Neural-network predictions for materials that may not exist (not calculations).

According to ML-r²SCAN, a film of ZrH on 4H-SiC(0001) has an interfacial energy of 1.2 J m⁻².
According to ML-r²SCAN, a film of Y3Si5 on ZnTe(001) has an interfacial energy of 0.0 J m⁻².
At the ML-r²SCAN level, a film of ErSb on CdS(0001) shows an interfacial energy of -1.3 J m⁻².
At the ML-r²SCAN level, a film of Ti2N on O-terminated diamond(100) shows an interfacial energy of -4.7 J m⁻².
At the ML-r²SCAN level, a film of AuSb2 on Si(111), with In segregated at the interface shows an interfacial energy of 0.6 J m⁻².
According to ML-r²SCAN, a film of TaAl3 on c-BN(110) has an interfacial energy of 3.5 J m⁻².
According to ML-r²SCAN, a film of ScNi2Ga on GaSb(100) has an interfacial energy of 0.3 J m⁻².
According to ML-r²SCAN, a film of Ti2AlN on O-terminated diamond(111) has an interfacial energy of -7.1 J m⁻².